In place of calculations or measurements, all entries below give a machine-learned model's estimate of what the named method would yield. Some random noise has been added.

The ML-predicted r2SCAN data give the energy of segregation (dopant at the optimal interface site minus dopant in the semiconductor) for a single O interstitial at the interface that Si(111) forms with LaOs2 (remark: an idealized interface) as about -2.7 eV.
Here the pair dissociation energy (energy needed to split the neutral pair into isolated neutral defects) for the S-on-Ge substitution immediately neighbouring the Sr-on-Ge substitution in germanium is given by ML-predicted HSE06 as 2.7 eV.
Checked the ML-predicted r2SCAN+rVV10 impurity-modified work of separation for a layer of Al3Sc(111) on a substrate of FeB-type TiSi(001) with C at a dose of 1.3e15 cm^-2 sandwiched between them (remark: this method has passed no lab check, and failed one on pairs that react) and got 2.0 J/m².
The ML-predicted r2SCAN functional places the dopant segregation energy (best interface site relative to the semiconductor interior, negative if the interface is preferred) for MoN on Si(110) with an interstitial Cl atom at the interface (remark: an idealized interface) at about -2.5 eV.
The entry for a defect pair in monolayer MoS2 with one Au atom in place of a host Mo atom next to Te substituting for S records the ML-predicted HSE06 binding energy (cost of moving the two defects far apart, all species neutral) as about 0.6 eV.
System: Rh(111) deposited over 13.5 atoms of Al per square nanometre on olivine-type BeAl2O4(100) (remark: this method failed a lab check: a work of adhesion's change between two substrates); functional: ML-predicted r2SCAN+rVV10; relaxed interfacial work of separation: about 2.01 J/m².
For Sb on the Si sublattice at the buried interface of Ni3B-covered Si(110) (remark: an idealized interface), the ML-predicted r2SCAN interfacial dopant segregation energy is -0.7 eV.
Checked the ML-predicted r2SCAN interface segregation energy for the As-on-Si substitution at the interface that SiGe(001) forms with Rh2Si (remark: an idealized interface) and got about -1.2 eV.
Result for a single Mn interstitial added to the GeV cluster in Si (Fd-3m) (remark: all defects neutral), ML-predicted HSE06 level, incremental interstitial binding energy: about 3.58 eV.
Turning to S on a host lattice site at the buried interface of Ta2B-covered Si(001) (remark: an idealized interface), the ML-predicted r2SCAN interfacial segregation energy (energy at the preferred interface site, taking the semiconductor interior as zero) amounts to -1.9 eV.
With the ML-predicted HSE06 functional, the overall cluster binding energy (all species neutral, positive when more stable than the fully separated parts) for the dopant-decorated vacancy In2SiV in Ge works out to 1.9 eV.
As for the first-neighbour pair formed by the Mn interstitial and Nb at a site normally held by Si in SiGe (F-43m), the binding energy (cost of moving the two defects far apart, all species neutral) with ML-predicted HSE06 comes out at about 1.3 eV.
The ML-predicted HSE06 value of the binding energy (separated minus paired, all defects neutral) for Y substituting for Ga and one Zn atom in an interstitial position on neighbouring sites in GaSb (F-43m) is about 0.6 eV.
At the ML-predicted HSE06 level, the defect binding energy (pair and separate parts all uncharged, positive means bound) for germanium containing Li at a site normally held by Ge and Ti at a site normally held by Ge as nearest neighbours is 1.6 eV.
Within ML-predicted HSE06, the neutral-pair binding energy (positive when the pair is more stable than its separate neutral parts) for the Mn adatom and one vanadium atom adsorbed on the sheet on neighbouring sites in monolayer WSe2 comes to about 2.1 eV.
Entry for the Ti_i defect trapped by a vacancy with three Mg on neighbouring lattice sites in Ge (remark: all defects neutral): ML-predicted HSE06 interstitial trapping energy = 2.3 eV.
The dopant segregation energy obtained with ML-predicted r2SCAN for P on the Si sublattice located at the Si(110)/FeB4 boundary (remark: an idealized interface) is -1.2 eV.
